Estimated by a model fitted to DFT

Cr₅B₃(112) [I4/mcm] covered by ThN(111) [Fm3̄m] by ML-estimated r2SCAN+rVV10 => work of interfacial separation 4.29 J/m²